1. LaAlO3–K0.5Ag0.5TaO3 heterointerface (substrate: SrTiO3(001)): an ML model of a dielectric-dependent hybrid+SOC (remark: this method failed a lab check) valence band offset E_v(LaAlO3) − E_v(K0.5Ag0.5TaO3) -0.28 eV
2. glassy SiMgON (41 at.% Si, 1.3 at.% Mg, 6.3 at.% O and 51.3 at.% N): ML-DFT (r2SCAN) (remark: a learned potential made the glass) static dielectric constant ε_0 8.3